Learned estimates of DFT results for possibly hypothetical materials

- Ti3Tl2SnPb6S16 in P4/mmm: ML-r²SCAN+SOC conduction spin splitting 0.0 meV
- C7H8BBrSe3 in P-1, no. 2: ML-r²SCAN+SOC conduction spin splitting 0.0 meV
- Cs6BaBr8 in Fm-3m: ML-r²SCAN+SOC conduction spin splitting 0.0 meV
- (NH4)2NaRhBr6 in Fm-3m: ML-r²SCAN+SOC conduction spin splitting 0.0 meV
- Ga4GeTe7 in Pmn2_1, no. 31: ML-r²SCAN+SOC conduction spin splitting 8.6 meV
- CsSrAsS4 in Pnma, no. 62: ML-r²SCAN+SOC conduction spin splitting 0.0 meV
- Rb2Na2Zn3Ga8F30 in I2_13, no. 199: ML-r²SCAN+SOC conduction spin splitting 0.0 meV
- Ca4RhF7 in F-43m: ML-r²SCAN+SOC conduction spin splitting 0.0 meV
- Li3La3MoN6 in P-43m, no. 215: ML-r²SCAN+SOC conduction spin splitting 0.0 meV
- Ca2Hf3Ti3O14 in C2/c, no. 15: ML-r²SCAN+SOC conduction spin splitting 0.0 meV
- CaAl2SiO6 in P2_1/c, no. 14: ML-r²SCAN+SOC conduction spin splitting 0.0 meV
- Na2Ca(CO3)2 in R-3m, no. 166: ML-r²SCAN+SOC conduction spin splitting 0.0 meV
- Ra2ScPaO6 in Fm-3m: ML-r²SCAN+SOC conduction spin splitting 0.0 meV
- AgInGe2O6 in P-1: ML-r²SCAN+SOC conduction spin splitting 0.0 meV
- Ag2PoTeO6 in Fm-3m, no. 225: ML-r²SCAN+SOC conduction spin splitting 0.0 meV
- H2Ge2O3 in R-3, no. 148: ML-r²SCAN+SOC conduction spin splitting 0.0 meV
- SrBaGe in Pnma, no. 62: ML-r²SCAN+SOC conduction spin splitting 0.0 meV
- Sr2CeAg2S5 in C2/m: ML-r²SCAN+SOC conduction spin splitting 0.0 meV
- C11H8I3CaN3Te in C2/m, no. 12: ML-r²SCAN+SOC conduction spin splitting 0.0 meV
- C9H16ClIO5 in P-1, no. 2: ML-r²SCAN+SOC conduction spin splitting 0.0 meV
- Ga4Si2Sb2O13 in P-1, no. 2: ML-r²SCAN+SOC conduction spin splitting 0.0 meV
- YCuSiSe2S in Cmcm, no. 63: ML-r²SCAN+SOC conduction spin splitting 0.0 meV
- SrZnF4 in P2_1/c, no. 14: ML-r²SCAN+SOC conduction spin splitting 0.0 meV
- AuInGeS3 in Cmcm, no. 63: ML-r²SCAN+SOC conduction spin splitting 0.0 meV
- SnH16CN2Cl6O3 in C2/c: ML-r²SCAN+SOC conduction spin splitting 0.0 meV
- BaHf4(PO4)6 in R-3, no. 148: ML-r²SCAN+SOC conduction spin splitting 0.0 meV
- CoBiS in Pbca, no. 61: ML-r²SCAN+SOC conduction spin splitting 0.0 meV
- FrPaBr14 in P1, no. 1: ML-r²SCAN+SOC conduction spin splitting 20.4 meV
- Be2Ga2Te2S3 in P-3m1, no. 164: ML-r²SCAN+SOC conduction spin splitting 0.0 meV
- C5H9IO5Rh in P-1: ML-r²SCAN+SOC conduction spin splitting 0.0 meV
- RbBeScS3 in Cmcm, no. 63: ML-r²SCAN+SOC conduction spin splitting 0.0 meV
- BaIn2Te4 in I4/m: ML-r²SCAN+SOC conduction spin splitting 0.0 meV